# Surrogate-model predictions

1. Ba5SnTe6 (C2/m), at 300 K: ML-r2SCAN+rVV10 median free path of the heat carriers 15.9 nm
2. HfSi₂O₆ (C2/c), for T = 300 K: ML-DFT-r2SCAN median free path of the heat carriers 56 nm
3. CaSr₂Si₂O₇ (P4̄2₁m), for T = 300 K: ML-DFT-r2SCAN median free path of the heat carriers 13.0 nm
4. Be₄ScC₂N (P2₁/m), for T = 300 K: ML-DFT-r2SCAN median free path of the heat carriers 40 nm
5. NiCs₂F₄ (I4/mmm), for T = 300 K: ML-r2SCAN+U median free path of the heat carriers 22.4 nm
6. CrNaBr₄ (Imma), for T = 300 K: ML-r2SCAN+U median free path of the heat carriers 12.1 nm
7. BaSrPo2 (R-3m), at 300 K: ML-r2SCAN+rVV10 median free path of the heat carriers 25.9 nm
8. CuSrSe₄S (P2₁/c), for T = 300 K: ML-DFT-r2SCAN median free path of the heat carriers 14.3 nm
9. Cd₂MgTe₃ (Cc), for T = 300 K: ML-DFT-r2SCAN median free path of the heat carriers 168 nm
10. Ca₂OCN₂ (P6₃22), for T = 300 K: ML-DFT-r2SCAN median free path of the heat carriers 11.6 nm
11. MgCdSe2 (Pmc21), at 300 K: ML-r2SCAN+rVV10 median free path of the heat carriers 81 nm
12. Pt₄TiTa₂Sb₄ (I4̄2m), for T = 300 K: ML-DFT-r2SCAN median free path of the heat carriers 134 nm
13. CrNbAgO₆ (R3), for T = 300 K: ML-DFT-r2SCAN median free path of the heat carriers 5.1 nm
14. CuGeTeO6 (P-31c), at 300 K: ML-r2SCAN+U median free path of the heat carriers 30.0 nm
15. dicesium trisulfide (Cmc2₁), for T = 300 K: ML-r2SCAN+rVV10 median free path of the heat carriers 12.9 nm
16. Zr₇Hf₇Ca₂O₃₀ (P4̄), for T = 300 K: ML-DFT-r2SCAN median free path of the heat carriers 7.6 nm
17. ErCsAsPO₇ (Cm), for T = 300 K: ML-DFT-r2SCAN median free path of the heat carriers 11.8 nm
18. MnSnF6 (R-3), at 300 K: ML-r2SCAN+U median free path of the heat carriers 12.3 nm
19. Mg₂AsN₃ (Cmc2₁), for T = 300 K: ML-DFT-r2SCAN median free path of the heat carriers 158 nm
20. Hf₁₅BiO₃₂ (P1), for T = 300 K: ML-DFT-r2SCAN median free path of the heat carriers 50 nm
21. K2Ni3V2O8(OH)2 (C2/m), at 300 K: ML-r2SCAN+U median free path of the heat carriers 22.4 nm
22. MnSr₆S₈ (Fm3̄m), for T = 300 K: ML-DFT-r2SCAN median free path of the heat carriers 47 nm
23. HfGe₂O₆ (C2/c), for T = 300 K: ML-DFT-r2SCAN median free path of the heat carriers 21.2 nm
24. AlBa₃Na₃As₄ (C2), for T = 300 K: ML-DFT-r2SCAN median free path of the heat carriers 28.4 nm
25. Ba2Al2O5 (Ima2), at 300 K: ML-DFT-r2SCAN median free path of the heat carriers 24.2 nm
26. FeAs₂PbWO₁₁ (C2), for T = 300 K: ML-DFT-r2SCAN median free path of the heat carriers 3.64 nm
27. Sr2O(CN2) (R-3m), at 300 K: ML-DFT-r2SCAN median free path of the heat carriers 15.2 nm
28. Al2V2Te7 (C2/c), at 300 K: ML-r2SCAN+U median free path of the heat carriers 38 nm
29. Bi₃Ag₆CoGa₂O₁₂ (P2/m), for T = 300 K: ML-r2SCAN+U median free path of the heat carriers 19.0 nm
30. CdMgTe₂ (Pm), for T = 300 K: ML-r2SCAN+rVV10 median free path of the heat carriers 56 nm
31. K2LiInP2 (Cmce), at 300 K: ML-r2SCAN+rVV10 median free path of the heat carriers 31.7 nm
32. Ge₂O (Cmcm), for T = 300 K: ML-r2SCAN+rVV10 median free path of the heat carriers 60 nm